Rb2SrBeH6 (P3) was studied in ML-DFT-r2SCAN, where its universal elastic anisotropy index equals 0.273.
Nb₂O₅ (I4/mmm) was studied in ML-r2SCAN+U, where its 12 component of the elastic stiffness tensor in Voigt notation equals 129 GPa.
Y6PtP2S3 (C2/m) was studied in ML-DFT-r2SCAN, where its α_s (opaque sample) equals 55.6 %.
Within ML-DFT-r2SCAN, Gd₈Mg₂Ni (C2/m) is found to have a universal elastic anisotropy index of 1.17.